- a-ZrO2–Ba3Ti interface, interfacial oxygen 7 nm⁻²: ML-r²SCAN (remark: a learned potential made the glass; this method failed a lab check) EWF 3.50 eV
- crystalline Al3TaC4 on amorphous Al2O3: ML-r²SCAN (remark: a learned potential made the glass; this method failed a lab check) EWF 3.65 eV
- a-HfO2–crystalline Zn3HfN4 interface, interfacial oxygen 7 nm⁻²: ML-r²SCAN (remark: a learned potential made the glass; this method failed a lab check) EWF 4.84 eV
- a-HfO2–Bi3Ti interface: ML-r²SCAN (remark: a learned potential made the glass; this method failed a lab check) EWF 4.00 eV
- a-HfO2–crystalline MoVN2 interface, interfacial oxygen 2 nm⁻²: ML-r²SCAN (remark: a learned potential made the glass; this method failed a lab check) EWF 4.64 eV
- a-HfSiO4–Ti3Tc interface, interfacial oxygen 4.5 nm⁻²: ML-r²SCAN (remark: a learned potential made the glass; this method failed a lab check) EWF 4.06 eV
- a-ZrO2–crystalline Cu interface: ML-r²SCAN (remark: a learned potential made the glass; this method failed a lab check) EWF 4.18 eV
- NbPd3 on amorphous ZrO2: ML-r²SCAN (remark: a learned potential made the glass; this method failed a lab check) EWF 4.39 eV
- a-Al2O3–crystalline Mg3HfN4 interface: ML-r²SCAN (remark: a learned potential made the glass; this method failed a lab check) EWF 3.73 eV
- a-ZrO2–crystalline Nb3HfC4 interface, interfacial oxygen 7 nm⁻²: ML-r²SCAN (remark: a learned potential made the glass; this method failed a lab check) EWF 3.86 eV
- a-HfSiO4–MoIr interface: ML-r²SCAN (remark: a learned potential made the glass; this method failed a lab check) EWF 4.49 eV
- a-ZrO2–Zr3Nb interface: ML-r²SCAN (remark: a learned potential made the glass; this method failed a lab check) EWF 3.73 eV